Estimates for ideal, clean interfaces

compound & theory & work of separation [J/m^2] \\
\hline
R32 Ni3S2(10-11)/P4/mmm FePt(001) stack & estimated r2SCAN+rVV10 & 3.5 \\